a LuHf electrode on a-ZrO2 was studied in ML-r²SCAN (remark: a learned potential made the glass; this method failed a lab check), where its effective work function equals 3.60 eV.